Machine-learning estimates, not calculations

Compound	Functional	Remark	Ideal work of separation (W<sub>sep</sub>) [J m⁻²]
Zr(0001) on N-ended TaN(11−21) (ε-TaN structure)	ML-estimated r2SCAN+rVV10	this method has passed no lab check, and failed one on pairs that react	4.46